Approximate values from a learned model for known or invented materials (not simulated directly):

the PbSn0.75Hf0.25O3/Ba0.5Pb0.5Hf0.75Sn0.25O3 heterojunction on a (001) SrSnO3 substrate was studied in an ML model of a dielectric-dependent hybrid+SOC (remark: this method failed a lab check), where its barrier height for holes going from the first layer to the second layer equals 0.3 eV.
the β-Al0.5In0.25Ga1.25O3/β-Ga0.5Al1.5O3 heterojunction on a (−201) β-Ga2O3 substrate was studied in an ML model of a dielectric-dependent hybrid+SOC (remark: this method failed a lab check), where its barrier height for holes going from the first layer to the second layer equals 0.5 eV.
Within an ML model of a dielectric-dependent hybrid+SOC, the β-Ga1.5Al0.5O3/β-Al0.5In0.25Ga1.25O3 heterojunction on a (010) β-Al0.75Ga1.25O3 substrate (remark: this method failed a lab check) is found to have a barrier height for holes going from the first layer to the second layer of -0.1 eV.
the β-Al0.5In0.25Ga1.25O3/β-AlGa0.5In0.5O3 heterojunction on a (−201) β-Al0.5Ga1.5O3 substrate was studied in an ML model of a dielectric-dependent hybrid+SOC (remark: this method failed a lab check), where its barrier height for holes going from the first layer to the second layer equals -0.1 eV.
Within an ML model of a dielectric-dependent hybrid+SOC, the LaGaO3/YInO3 heterojunction on a (001) Ba0.5Sr0.5HfO3 substrate (remark: this method failed a lab check) is found to have a barrier height for holes going from the first layer to the second layer of 0.0 eV.
the β-Ga1.25Al0.75O3/β-Al1.5In0.25Ga0.25O3 heterojunction on a (001) β-In0.25Ga1.75O3 substrate was studied in an ML model of a dielectric-dependent hybrid+SOC (remark: this method failed a lab check), where its barrier height for holes going from the first layer to the second layer equals 0.3 eV.
the β-Ga0.75Al1.25O3/β-Al0.25In0.25Ga1.5O3 heterojunction on a (001) β-Ga2O3 substrate was studied in an ML model of a dielectric-dependent hybrid+SOC (remark: this method failed a lab check), where its barrier height for holes going from the first layer to the second layer equals -0.2 eV.
Within an ML model of a dielectric-dependent hybrid+SOC, the Ca0.5Ba0.5TiO3/Sr0.5Ba0.5HfO3 heterojunction on a (001) SrTiO3 substrate (remark: this method failed a lab check) is found to have a barrier height for holes going from the first layer to the second layer of 0.6 eV.
the Ca0.5Sr0.5TiO3/NaTaO3 heterojunction on a (001) SrTiO3 substrate was studied in an ML model of a dielectric-dependent hybrid+SOC (remark: this method failed a lab check), where its barrier height for holes going from the first layer to the second layer equals 0.5 eV.
the KTaO3/CaZrO3 heterojunction on a (001) PbTiO3 substrate was studied in an ML model of a dielectric-dependent hybrid+SOC (remark: this method failed a lab check), where its barrier height for holes going from the first layer to the second layer equals 0.2 eV.
Within an ML model of a dielectric-dependent hybrid+SOC, the SrHf0.75Zr0.25O3/LaSc0.75Ga0.25O3 heterojunction on a (001) Y0.5Bi0.5ScO3 substrate (remark: this method failed a lab check) is found to have a barrier height for holes going from the first layer to the second layer of -0.5 eV.
the K0.5Ag0.5Nb0.75Sb0.25O3/Pb0.5Ca0.5SnO3 heterojunction on a (001) KTaO3 substrate was studied in an ML model of a dielectric-dependent hybrid+SOC (remark: this method failed a lab check), where its barrier height for holes going from the first layer to the second layer equals -0.7 eV.
Within an ML model of a dielectric-dependent hybrid+SOC, the Na0.5K0.5TaO3/KTaO3 heterojunction on a (001) YLuO3 substrate (remark: this method failed a lab check) is found to have a barrier height for holes going from the first layer to the second layer of 0.0 eV.
the Ag0.5K0.5TaO3/SrHf0.5Zr0.5O3 heterojunction on a (001) SrTiO3 substrate was studied in an ML model of a dielectric-dependent hybrid+SOC (remark: this method failed a lab check), where its barrier height for holes going from the first layer to the second layer equals 0.6 eV.
the KSb0.5Nb0.5O3/PbZrO3 heterojunction on a (001) LaScO3 substrate was studied in an ML model of a dielectric-dependent hybrid+SOC (remark: this method failed a lab check), where its barrier height for holes going from the first layer to the second layer equals -1.1 eV.
the KNb0.5Ta0.5O3/NaNb0.5Ta0.5O3 heterojunction on a (001) LSAT substrate was studied in an ML model of a dielectric-dependent hybrid+SOC (remark: this method failed a lab check), where its barrier height for holes going from the first layer to the second layer equals 0.1 eV.